Learned estimates of DFT results for real and hypothetical materials (not calculations).

compound	space group	case	method	remark	result
Pnma AlO2H(100) on P42/mnm SnO2(100)	-	-	ML-r²SCAN+rVV10 with HSE06 band edges	-	valence band offset (AlO<sub>2</sub>H relative to SnO<sub>2</sub>) 0.13 eV
C7H10S2	I-4	-	ML-r²SCAN+rVV10	-	bulk modulus 10.8 GPa
amorphous Sb11Ge20Se57Te12	-	-	ML-r²SCAN+D3	a learned potential made the glass	predicted bandgap without tail states 1.54 eV
Lu<sub>2</sub>Cr<sub>2</sub>SbTeO<sub>12</sub>	P-31c, trigonal	-	ML-r²SCAN+U and HSE06	-	static ε<sub>r</sub> 12.5
Pm-3m BaSnO3(100) on Aea2 Si2CN4(100)	-	-	ML-r²SCAN+rVV10 with HSE06 band edges	-	valence band offset (BaSnO<sub>3</sub> relative to Si<sub>2</sub>CN<sub>4</sub>) -0.84 eV
NaSbO<sub>3</sub>/SrZr<sub>0.25</sub>Ti<sub>0.75</sub>O<sub>3</sub> grown on SrTiO<sub>3</sub>(001)	-	-	an ML model of a dielectric-dependent hybrid + SOC	this method failed a lab check	valence band offset (NaSbO<sub>3</sub> relative to SrZr<sub>0.25</sub>Ti<sub>0.75</sub>O<sub>3</sub>) -0.86 eV
BaTiO<sub>2</sub>(O<sub>2</sub>)	Pna2<sub>1</sub>, orthorhombic	(100) facet	ML-DFT-r2SCAN	-	surface energy γ 0.63 J m⁻²
LaYRu<sub>4</sub>	F-43m, cubic	(211) facet	ML-DFT-r2SCAN	-	electron work function 3.34 eV
Ca<sub>3</sub>Ag<sub>6</sub>Sn<sub>7</sub>	Pm, monoclinic	(101) facet	ML-DFT-r2SCAN	-	electron work function 3.99 eV
Mg<sub>2</sub>Be<sub>2</sub>Zn<sub>5</sub>Hg<sub>2</sub>S<sub>11</sub>	Pnnm, orthorhombic	-	ML-r²SCAN+rVV10	-	shear modulus of elasticity 29.7 GPa
melt-quenched amorphous 78.5HfO<sub>2</sub>·5.5Lu<sub>2</sub>O<sub>3</sub>·11ZrO<sub>2</sub>·5Al<sub>2</sub>O<sub>3</sub>	-	-	ML-DFT-r2SCAN	a learned potential made the glass	total dielectric constant (electronic + ionic) 18.4
monolayer WSe2 on Sb(01-12)	-	-	ML-r²SCAN+rVV10	-	unrelaxed work of separation W<sub>sep</sub> 0.35 J m⁻²
ordered In<sub>0.5</sub>Ga<sub>1.5</sub>O<sub>3</sub>	P-1, triclinic	substitutional Na on the Ga site	an ML model of the study of a defect (r²SCAN, against HSE06's band edges, with one trapped carrier's self-interaction removed)	further charges may be stable	mid-gap defect formation energy in the most favourable chemical-potential limit 3.54 eV
LaAu<sub>2</sub>InAl	P4/nmm, tetragonal	-	ML-DFT-r2SCAN	-	intraband plasma frequency 4.80 eV
HfZrGa<sub>4</sub>NiPt	Imma, orthorhombic	(001) facet	ML-DFT-r2SCAN	-	electron work function 4.21 eV
ZnO(11-20)/YScO<sub>3</sub>(110)	-	-	ML-r²SCAN+rVV10 with HSE06 band edges	-	valence band offset (ZnO relative to YScO<sub>3</sub>) 0.28 eV